Estimated by a model fitted to DFT

| Compound | Case | Functional | Result |
|---|---|---|---|
| wurtzite zinc oxide | Mo-for-Zn substitution adjacent to a C-for-Zn substitution (Mo_Zn–C_Zn) | ML-predicted hybrid DFT (HSE06) | binding energy (positive if they attract) (C_Zn(0) + Mo_Zn(+1) → C_Zn–Mo_Zn(+1)) 0.75 eV |
| hexagonal gallium nitride | Hf-for-Ga substitution adjacent to a C-for-Ga substitution (Hf_Ga–C_Ga) | ML-estimated hybrid DFT (HSE06) | binding energy (positive if they attract) (Fermi level at mid-gap) 0.04 eV |